# Properties predicted by machine learning for real and hypothetical materials (not calculations)

With ML-r2SCAN+rVV10, we obtain for RbPoGe5AuS8(010) surface (space group Cc, No. 9) an E_vac − E_VBM of 5.26 eV.

Calculations on the interface between Ag3In and AlGaN2(000-1) with ML-r2SCAN with HSE06 band edges (remark: this method failed a lab check) yield an n-type barrier height of 3.03 eV.

With ML-DFT-r2SCAN, we obtain for C18H17N3OS(01-1) surface (space group P-1, No. 2) (from the bulk band edges) an E_vac − E_VBM of 5.27 eV.

With ML-HSE06 on a learned potential's paths, we obtain for Zn_i diffusion in BaCe2ZnN4 (space group Cmcm, No. 63) (ion charge: 2, path: the easiest) a migration barrier of 0.61 eV.

With an ML model of the study of adsorption in HSE06+D4 (starting from r2SCAN's structures), we obtain for the (02-21) surface of HfC (space group R-3m) an adsorption energy ΔE_S calculated with HSE06+D4 of -2.44 eV.

With ML-r2SCAN+rVV10, we obtain for Hf2SnV5S12(001) surface (space group P-1, No. 2) a surface energy σ of 0.25 J m-2.

Calculations on a crystalline Zr3Mg/HfSiO4 gate stack, interfacial oxygen 4.5 nm⁻² with ML-DFT-r2SCAN (remark: a learned potential made the glass) yield an unrelaxed W_ad of 2.22 J m-2.

Calculations on Sc2Si2O7(110) surface (space group C2/m, No. 12) with an ML model of the study of adsorption in HSE06+D4 (starting from r2SCAN's structures) yield an adsorption energy E_ads of NH3 calculated using HSE06 with the D4 dispersion correction of -1.23 eV.

With ML-HSE06+SOC, we obtain for Al0.0625Ga0.9375Sb/In0.5Al0.5Sb on GaSb(110) (remark: this method failed a lab check) a CBO (In0.5Al0.5Sb − Al0.0625Ga0.9375Sb) of 0.27 eV.

With ML-r2SCAN with HSE06 band edges, we obtain for Sr on the Ag site in Ag3AuSeS (space group I2_13, No. 199) (remark: further charges may be stable) a donor level (+1/0) above E_v of 0.98 eV.

With ML-r2SCAN+rVV10, we obtain for amorphous Hf44Zr41La15 oxide (remark: a learned potential made the glass) a formation energy relative to the pure elements of -3.72 eV per atom.

With ML-DFT-r2SCAN, we obtain for Ta5Al3C(11-20) surface (space group P6_3/mcm, No. 193) a surface energy σ of 2.57 J m-2.

With ML-DFT-r2SCAN, we obtain for InC2 (space group Immm, No. 71) a direction-averaged coefficient of linear thermal expansion (CLTE) at 300 K of 11.7 ppm/K.

Calculations on SiO2/HfO2 (amorphous, oxide dipole layer with Ga/Ag = 75/25) with ML-DFT-r2SCAN (remark: a learned potential made the glass; this method failed a lab check; the HfO2 is largely crystalline) yield a threshold voltage shift of -0.334 V.

Calculations on N on Se's site in MgHgZn2Se4 (space group I-42m) (in the growth that favours it most) with ML-r2SCAN+rVV10 with HSE06 band edges (remark: further charges may be stable) yield a ΔH_f (E_F = E_VBM + E_g/2) of 3.11 eV.

Calculations on RbKLiFeF6 (space group F-43m) with ML-r2SCAN, quasi-harmonic to first order yield a mean linear thermal expansion coefficient at 300 K from r2SCAN of 36.0 ppm/K.

With ML-DFT-r2SCAN, we obtain for Cr2PtCu3(21-31) surface (space group R-3m, No. 166) a surface energy σ of 1.90 J m-2.

With ML-DFT-r2SCAN, we obtain for TlBaLaSi3O9(010) surface (space group Cc, No. 9) an E_vac − E_VBM of 5.85 eV.

With ML-DFT-r2SCAN, we obtain for Hf5B2 (space group Cmc2_1, No. 36) an estimated band-gap energy of 0.00 eV.

Calculations on Lu2SnO4(001) surface (space group P2_12_12_1, No. 19) with ML-r2SCAN+rVV10 yield an E_vac − E_VBM of 5.07 eV.

Calculations on a crystalline Mo3Ti/Al2O3 gate stack with ML-DFT-r2SCAN (remark: a learned potential made the glass; this method failed a lab check) yield an effective workfunction Φ_eff of 4.15 eV.

Calculations on BiAsSb glass (atomic ratio Bi:As:Sb = 70:24:6) with ML-DFT-r2SCAN (remark: a learned potential made the glass) yield a static relative permittivity of 35.7.

With ML-r2SCAN+rVV10, we obtain for amorphous GeSiSe (atomic ratio Ge:Si:Se = 44:30:26) (remark: a learned potential made the glass) a Young's modulus E of 66 GPa.

With an ML model of the study of adsorption in HSE06+D4 (starting from r2SCAN's structures), we obtain for La4Sb3S(0001) surface (space group R-3m, No. 166) an adsorption energy ΔE_H calculated with HSE06+D4 of -0.69 eV.